{"compound": "ScNb7Cu8Mo8 intermetallic", "space_group": "P2/c, No. 13", "method": "ML-DFT (r2SCAN)", "bulk modulus B0 [GPa]": 191}
{"compound": "amorphous La37.2Hf2.4O60.5", "method": "ML-r²SCAN+rVV10", "remark": "a learned potential made the glass", "Young's modulus of elasticity [GPa]": 79}
{"compound": "calcium metavanadate", "space_group": "C2/m, No. 12", "system": "(30-1) slab", "method": "ML-DFT (r2SCAN)", "E_vac − E_VBM [eV]": 7.8}
{"compound": "RhTe2/1L PdS2 contact", "method": "ML-r²SCAN+rVV10 with HSE06 band edges", "remark": "this method failed a lab check", "φBn [eV]": 1.0}
{"compound": "Al2Ga5Pt12Au5", "space_group": "R3", "method": "ML-DFT (r2SCAN)", "bulk modulus B0 [GPa]": 188}
{"compound": "platinum monosulfide", "space_group": "P42/m, No. 84", "system": "H interstitial defect", "method": "an ML model of the study of a defect (r²SCAN, against HSE06's band edges)", "remark": "further charges may be stable", "mid-gap defect formation energy in the most favourable chemical-potential limit [eV]": 0.7}
{"compound": "Cd(0001)/1L HfS2 contact", "method": "ML-r²SCAN+rVV10 with HSE06 band edges", "remark": "this method failed a lab check", "φBn [eV]": 0.2}
{"compound": "strontium tungsten nitride SrWN3", "space_group": "P21/c, No. 14", "system": "Sr monovacancy", "method": "ML-hybrid DFT (HSE06)", "remark": "further charges may be stable", "(−1/0) defect level above the top of the valence band [eV]": 0.5}
{"compound": "amorphous Zn0.9Sc0.1O1.05 on GaAs", "method": "ML-r²SCAN with hybrid band edges", "remark": "a learned potential made the glass; this method failed a lab check", "CBO (Zn0.9Sc0.1O1.05 relative to GaAs) [eV]": -0.3}
{"compound": "Na2Ta3Ga2S7", "space_group": "R3m", "method": "ML-r²SCAN+rVV10", "formation energy [eV atom⁻¹]": -1.1}
{"compound": "K2Pd3S2O11", "space_group": "Pna21, No. 33", "system": "(100) slab, from the bulk band edges", "method": "ML-DFT (r2SCAN)", "E_vac − E_VBM [eV]": 5.8}
{"compound": "CdF2 bilayer", "method": "ML-r²SCAN+rVV10", "remark": "this method failed a lab check", "separation energy per unit area [J/m²]": 0.38}
{"compound": "cadmium aluminate", "space_group": "R-3, No. 148", "method": "ML-r²SCAN, quasi-harmonic to first order", "r2SCAN-calculated average linear thermal expansivity at T = 300 K [ppm/K]": 0}
{"compound": "F6PdRu2", "space_group": "C2/m, No. 12", "method": "ML-DFT (r2SCAN)", "Drude plasma frequency [eV]": 1.4}
{"compound": "barium gadolinium platinum oxide BaGd2PtO5", "space_group": "P4/mbm, No. 127", "method": "ML-DFT (r2SCAN)", "CBM effective mass [m₀]": 1.0}
{"compound": "ClH4WP2O7", "space_group": "P21/c, No. 14", "method": "ML-r²SCAN+U", "bulk modulus B0 [GPa]": 21}